Task: estimate the ML-PBEsol result for the (100) surface of RaMoO4 [F-43m].
Answer: ionization potential (IP) 6.86 eV

Task: estimate the ML-r²SCAN+U result for the (112) face of Ba2CrMoO6 (barium chromium molybdenum oxide) [I4/mmm].
Answer: ionization potential (IP) 4.25 eV

Task: estimate the ML-r²SCAN result for the (10-1) face of GdSc15O24 (gadolinium scandium oxide) [P1].
Answer: ionization potential (IP) 5.70 eV

Q: What does ML-r²SCAN give for the (100) face of Au8GeS6 [Pna21]?
A: The ionization potential (IP) is 5.72 eV.

Task: estimate the ML-r²SCAN+rVV10 result for the (103) face of SnF4 (tin fluoride) [I4/mmm].
Answer: ionization potential (IP) 10.27 eV

Task: estimate the ML-r²SCAN result for the (010) surface of MgAl2Ti3O10 [Amm2].
Answer: ionization potential (IP) 7.03 eV

Task: estimate the ML-r²SCAN result for the (0001) face of CaH2S2 [P-3m1].
Answer: ionization potential (IP) 5.58 eV

Q: What does ML-r²SCAN give for the (110) face of CaS2 (calcium sulfide) [Pa-3]?
A: The ionization potential (IP) is 4.98 eV.

Q: What does ML-r²SCAN give for the (010) face of Ca4Cd3Hf8O24Zn [Pm]?
A: The ionization potential (IP) is 6.10 eV.

Q: What does ML-r²SCAN give for the (31-1) face of ordered Ca0.25Ba0.75O [C2/m]?
A: The ionization potential (IP) is 3.30 eV.

Q: What does ML-r²SCAN give for the (31-1) surface of Rb2NaBiF6 [P21/c]?
A: The ionization potential (IP) is 6.55 eV.

Task: estimate the ML-r²SCAN+rVV10 result for the (100) surface of BaAg2SiO4 [I-42m].
Answer: ionization potential (IP) 5.31 eV

Q: What does ML-r²SCAN+rVV10 give for the (100) face of Mg2P2SnTe [I-4m2]?
A: The ionization potential (IP) is 5.42 eV.

Q: What does ML-r²SCAN give for the (102) surface of Cs2PdSi5S12 [I4/mcm]?
A: The ionization potential (IP) is 5.01 eV.

Task: estimate the ML-r²SCAN result for the (101) face of Lu2O3 (lutetium oxide) [Pnma].
Answer: ionization potential (IP) 5.92 eV

Task: estimate the ML-r²SCAN result for the (021) face of IrSiTe [Pbca].
Answer: ionization potential (IP) 5.21 eV

Q: What does ML-r²SCAN give for the (210) face of La6O19Si2Sn3 [Pnma]?
A: The ionization potential (IP) is 5.81 eV.

Task: estimate the ML-r²SCAN result for the (110) face of PdO2 (palladium oxide) [I-42d].
Answer: ionization potential (IP) 7.40 eV

Q: What does ML-r²SCAN give for the (100) surface of TiNiSi [F-43m]?
A: The ionization potential (IP) is 4.03 eV.

Q: What does ML-r²SCAN give for the (100) face of CO5Sc2 [Pnnm]?
A: The ionization potential (IP) is 7.11 eV.

Task: estimate the ML-r²SCAN result for the (001) face of Au4Bi2Hf4O21Zr2 [P21/c].
Answer: ionization potential (IP) 6.15 eV

Q: What does ML-r²SCAN+U give for the (021) face of Br2Mn4O7Pd [C2/c]?
A: The ionization potential (IP) is 6.00 eV.

Task: estimate the ML-r²SCAN+rVV10 result for the (121) surface of YGaO3 [Pnma].
Answer: ionization potential (IP) 6.71 eV

Q: What does ML-r²SCAN give for the (20-1) face of Al3CuN5P [P21]?
A: The ionization potential (IP) is 4.31 eV.